Estimates, from a fitted model

For each compound: ML-estimated optical refractive index; ML-estimated volume per atom [Å³/atom]; ML-estimated E_g [eV]; ML-estimated Debye temperature Θ_D [K]
Rb2AgPdCl7, 2.0 27 1.44 162
Cs2Zn2Cr3O12, 1.9 17.4 2.25 251
Ti0.56Y0.44O1.9, 2.3 11.6 3.48 615
K2NiGeO4, 1.7 15.8 3.45 348
HTeN5 [#2], 2.1 14.5 2.96 206
Y3Mg12As2P9, 3.1 21 1.37 427
Cs3NaFeCl6, 1.6 31 3.24 173
(NK4)2Cd2(SO4)3, 1.6 16.5 4.58 290
Ca2ZnP2(H2O5)2, 1.7 10.0 6.54 487
BaBi4Se7, 4.6 29 0.50 173
CH4CoCl3, 1.7 14.7 3.72 235
K2EuCdHBr5, 1.8 31 2.94 151
CsCoF2.7Cl0.3, 1.5 18.2 4.04 262
BaPtSF, 2.3 20 1.52 216
KAgSeO4, 1.7 16.2 3.34 219
Ag0.928Li0.207Na1.863YCl6, 1.7 25 4.68 202